Rough figures, taken from calculations and perturbed at random

compound  symmetry  system  functional  remark  result
h-BN  P63/mmc  C on N's site next to C on N's site  approximate DFT-HSE06  -  binding energy Eb for (C(N)–C(N))′ formed from C(N)′ + C(N)× (positive means attraction) 0.23 eV
baddeleyite-type HfO₂  -  Ta(Hf)–C(O) complex  approximate DFT-HSE06  -  binding energy Eb for neutral defects (positive means attraction) 2.85 eV
beta-Si₃N₄  -  Oᵢ–V(Si) complex  approximate DFT-HSE06  v_Si–O_i can rearrange into a lower defect; v_Si can rearrange into a lower defect  binding energy Eb for (V(Si)–Oᵢ)••• formed from V(Si)× + Oᵢ• + 2 h⁺ (positive means attraction) 4.88 eV
ZrSiO4  I41/amd  vacancy of O next to a vacancy of Zr  approximate DFT-HSE06  the host may rearrange around v_O–v_Zr(+2); v_O–v_Zr(+2) may not be converged; the host may rearrange around v_Zr(0)  binding energy Eb for (V(O)–V(Zr))•• formed from V(O)•• + V(Zr)× (positive means attraction) 2.47 eV
cubic Sc₂O₃  Ia3̄  Zr(Sc)–Zr(Sc) complex  approximate DFT-HSE06  -  binding energy Eb for (Zr(Sc)–Zr(Sc))•• formed from Zr(Sc)• + Zr(Sc)• (positive means attraction) 0.05 eV
alpha-Al2O3  R-3c  Hf on Al's site next to Zr on Al's site  approximate DFT-HSE06  -  binding energy Eb for (Hf(Al)–Zr(Al))•• formed from Hf(Al)• + Zr(Al)• (positive means attraction) -0.59 eV
InGaZnO₄  P2/m  V(Zn)–V(O) complex, ordered alloy phase  approximate DFT-HSE06  -  binding energy Eb for (V(O)–V(Zn))• formed from V(O)•• + V(Zn)′ (positive means attraction) 1.14 eV
4H-SiC  P63mc  N on C's site next to Sc on Si's site  approximate DFT-HSE06  -  binding energy Eb for neutral defects (positive means attraction) 3.93 eV
wurtzite GaN  P6₃mc  S(N)–Fe(Ga) complex  approximate DFT-HSE06  -  binding energy Eb for neutral defects (positive means attraction) 0.89 eV
diamond-cubic Ge  Fd-3m  Al on Ge's site next to Si on Ge's site  approximate DFT-HSE06  -  binding energy Eb for neutral defects (positive means attraction) -0.3 eV
zinc-blende GaAs  F4̄3m  Te(As)–In(Ga) complex  approximate DFT-HSE06  -  binding energy Eb for Fermi energy at the valence band edge (positive means attraction) 0.04 eV
rhombohedral LaAlO₃  -  Hᵢ–Mg(Al) complex  approximate DFT-HSE06  -  binding energy Eb for (Mg(Al)–Hᵢ)′′ formed from Mg(Al)′ + Hᵢ′ (positive means attraction) 0.1 eV
rutile SnO2  P42/mnm  Nb on Sn's site next to Zn on Sn's site  approximate DFT-HSE06  -  binding energy Eb for (Nb(Sn)–Zn(Sn))× formed from Nb(Sn)• + Zn(Sn)′ (positive means attraction) 1.09 eV
monoclinic ZrO₂  -  Si(Zr)–La(Zr) complex  approximate DFT-HSE06  the host may rearrange around La_Zr–Si_Zr(+2); the host may rearrange around La_Zr(+2)  binding energy Eb for Fermi level at the host's own trapped hole's level (positive means attraction) 0.65 eV
wurtzite AlN  P63mc  Sc on Al's site next to a vacancy of N  approximate DFT-HSE06  -  binding energy Eb for Fermi energy at the valence band edge (positive means attraction) 0.32 eV
zinc-blende InP  F-43m  N on P's site next to interstitial H  approximate DFT-HSE06  -  binding energy Eb for Fermi energy at the conduction band edge (positive means attraction) 0.95 eV
β-Ga₂O₃  C2/m  Zr(Ga)–Zr(Ga) complex  approximate DFT-HSE06  -  binding energy Eb for neutral defects (positive means attraction) -0.24 eV
bixbyite In₂O₃  Ia3̄  Fᵢ–Sn(In) complex  approximate DFT-HSE06  Sn_In–F_i(+1) is lower with its parts further apart; F_i can rearrange into a lower defect  binding energy Eb for (Sn(In)–Fᵢ)• formed from Sn(In)• + Fᵢ× (positive means attraction) 0.05 eV
wurtzite ZnO  P6₃mc  Na(Zn)–F(O) complex  approximate DFT-HSE06  a level of Na_Zn may be missing  binding energy Eb for neutral defects (positive means attraction) 3.7 eV
cubic Y₂O₃  -  Si(Y)–Si(Y) complex  approximate DFT-HSE06  -  binding energy Eb for (Si(Y)–Si(Y))•• formed from Si(Y)• + Si(Y)• (positive means attraction) 0.66 eV
zinc-blende AlAs  -  V(Al)–C(As) complex  approximate DFT-HSE06  C_As–v_Al can rearrange into a lower defect; v_Al can rearrange into a lower defect  binding energy Eb for (C(As)–V(Al))′′′ formed from C(As)′ + V(Al)′′ (positive means attraction) -0.85 eV
MgO  Fm-3m  N on O's site next to Sc on Mg's site  approximate DFT-HSE06  -  binding energy Eb for (N(O)–Sc(Mg))× formed from N(O)′ + Sc(Mg)• (positive means attraction) 0.62 eV
2H-MoS2  P63/mmc  C on S's site next to Nb on Mo's site  approximate DFT-HSE06  -  binding energy Eb for (C(S)–Nb(Mo))′′ formed from C(S)′ + Nb(Mo)′ (positive means attraction) -0.63 eV
cubic BAs  F-43m  vacancy of As next to interstitial H  approximate DFT-HSE06  v_As–H_i(0) can rearrange into a lower defect; v_As–H_i can rearrange into a lower defect; v_As(0) can rearrange into a lower defect  binding energy Eb for neutral defects (positive means attraction) 3.66 eV
α-quartz SiO₂  P3₂21  Naᵢ–C(O) complex  approximate DFT-HSE06  -  binding energy Eb for (C(O)–Naᵢ)× formed from C(O)′ + Naᵢ• (positive means attraction) 1 eV
zinc-blende Si₀.₅Ge₀.₅  -  C(Si)–B(Si) complex, ordered alloy phase  approximate DFT-HSE06  B_Si–C_Si(-1) can rearrange into a lower defect; B_Si(-1) can rearrange into a lower defect; C_Si(0) can rearrange into a lower defect  binding energy Eb for Fermi energy at the conduction band edge (positive means attraction) -0.55 eV
diamond (C)  -  Cᵢ–Al(C) complex  approximate DFT-HSE06  the host may rearrange around Al_C–C_i(-3)  binding energy Eb for (Al(C)–Cᵢ)′′′ formed from Al(C)′ + Cᵢ′′ (positive means attraction) 2.52 eV
2H-WSe₂  P6₃/mmc  V(W)–Nb(W) complex  approximate DFT-HSE06  -  binding energy Eb for (Nb(W)–V(W))′′ formed from Nb(W)′ + V(W)′ (positive means attraction) -0.23 eV
HfZrO4  Pc  interstitial O next to interstitial O, an ordered alloy  approximate DFT-HSE06  the host may rearrange around O_i–O_i(+4); O_i–O_i(+4) may not be converged; the host may rearrange around O_i(+2)  binding energy Eb for (Oᵢ–Oᵢ)•••• formed from Oᵢ•• + Oᵢ•• (positive means attraction) 0.38 eV
diamond cubic Si  -  Coᵢ–C(Si) complex  approximate DFT-HSE06  -  binding energy Eb for neutral defects (positive means attraction) -0.06 eV
α-quartz GeO2  P3121  Hf on Ge's site next to a vacancy of O  approximate DFT-HSE06  -  binding energy Eb for (Hf(Ge)–V(O))•• formed from Hf(Ge)× + V(O)•• (positive means attraction) 0.78 eV
wurtzite BeO  P63mc  B on Be's site next to B on Be's site  approximate DFT-HSE06  B_Be–B_Be(-6) has rearranged away from the named sites; some electrons of B_Be–B_Be(-6) may be the host's own; B_Be–B_Be(-6) may not be converged  binding energy Eb for (B(Be)–B(Be))′′′′′′ formed from B(Be)′′′ + B(Be)′′′ (positive means attraction) 1.46 eV